Estimated by a model fitted to DFT

formula, functional, remark, ideal work of separation [J m⁻²]
hexagonal TaSi2(10-10) deposited on orthorhombic CaBr2(110), ML-estimated r2SCAN+rVV10, this method failed a lab check: work of separation, 0.61
I4/mmm HfH2(101) on I4/mcm Ni2B(110), ML-estimated r2SCAN+rVV10, -, 3.46
Pbam PbZrO3(100) on R-3m NaYS2(10-14), ML-estimated r2SCAN+rVV10, -, 0.76
rutile RuO2(101) deposited on tetragonal BaTe3(100), ML-estimated r2SCAN+rVV10, this method failed a lab check: work of separation, 0.92
hexagonal Pd2Si(10-10) deposited on orthorhombic NiSi(011), ML-estimated r2SCAN+rVV10, -, 3.03
Cu3Au(111)/V2C(110) (ζ-Fe2N structure), ML-estimated r2SCAN+rVV10, "this method has passed no lab check, and failed one on pairs that react", 3.31
I4/mcm Ta2Ni(101) on Pm-3m RuAl(100), ML-estimated r2SCAN+rVV10, -, 6.54
Pm-3m NdCd(111) on P63mc GaN(0001)B, ML-estimated r2SCAN+rVV10, this method failed a lab check: work of separation, 3.35
rock-salt PaAs(100) deposited on trigonal Ag2F(10-10), ML-estimated r2SCAN+rVV10, -, 2.5
B2 TiTc(100) deposited on SnSe(100) (Pnma), ML-estimated r2SCAN+rVV10, this method failed a lab check: work of separation, 2.53
cubic RbAu(110) deposited on rock-salt KI(110), ML-estimated r2SCAN+rVV10, -, 0.34
hexagonal AlB2(10-11) deposited on hexagonal Ru(10-10), ML-estimated r2SCAN+rVV10, -, 4.18
P63/mmc Hf2S(10-12) on P2/c ScTaO4(11-1), ML-estimated r2SCAN+rVV10, this method failed a lab check: work of separation, 2.32
Pm-3m MgPd(110) on I41/amd CaCrO4(100), ML-estimated r2SCAN+rVV10, this method failed a lab check: work of separation, 1.18
fluorite CaF2(111) deposited on cubic Si(100), ML-estimated r2SCAN+rVV10, -, 0.58
Zn(0001)/RuO2(100) (rutile structure), ML-estimated r2SCAN+rVV10, "this method has passed no lab check, and failed one on pairs that react", 1.63
cubic AcH2(111) deposited on orthorhombic Y4C5(100), ML-estimated r2SCAN+rVV10, -, 0.99
Fm-3m TiC(100) on P43212 Y2Ge2O7(001), ML-estimated r2SCAN+rVV10, this method failed a lab check: work of separation, 1.14
Pm-3m ScAl3(110) on I4/mmm La2O2Te(103), ML-estimated r2SCAN+rVV10, this method failed a lab check: work of separation, 1.12
Pm-3m VRh3(110) on Pbam Ca2SnO4(101), ML-estimated r2SCAN+rVV10, this method failed a lab check: work of separation, 2.54
rhombohedral CaCN2(01-12) deposited on cubic TiPtGe(110), ML-estimated r2SCAN+rVV10, -, 1.17
CsCl-type ThTe(110) deposited on C15 NdPt2(110), ML-estimated r2SCAN+rVV10, -, 2.93
orthorhombic CaAg(010) deposited on tetragonal BaTiO3(100), ML-estimated r2SCAN+rVV10, this method failed a lab check: work of separation, 2.15
orthorhombic CoGe2(111) deposited on cubic AlP(100), ML-estimated r2SCAN+rVV10, this method failed a lab check: work of separation, 1.53
cubic LuPd(110) deposited on orthorhombic perovskite NaMgF3(001), ML-estimated r2SCAN+rVV10, this method failed a lab check: work of separation, 0.92
Pnma Co2Si(100) on I4mm BaSrTi2O6(100) [perovskite (110)], ML-estimated r2SCAN+rVV10, this method failed a lab check: work of separation, 1.48
body-centered tetragonal In(110) deposited on CaFe2O4-type SrY2O4(100), ML-estimated r2SCAN+rVV10, this method failed a lab check: work of separation, 1.08
kesterite Cu2ZnSnS4(100) deposited on tetragonal TmOI(001), ML-estimated r2SCAN+rVV10, -, 0.13
rhombohedral As(0001) deposited on hexagonal V2AlC(10-10), ML-estimated r2SCAN+rVV10, -, 1.01
CsCl-type NdHg(111) deposited on cubic GaP(110), ML-estimated r2SCAN+rVV10, this method failed a lab check: work of separation, 1.65
cubic HfC(100) deposited on columbite CaNb2O6(010), ML-estimated r2SCAN+rVV10, this method failed a lab check: work of separation, 1.32
Pm-3n V3Ge(100) on P63/mmc Ti2InN(10-10), ML-estimated r2SCAN+rVV10, -, 2.1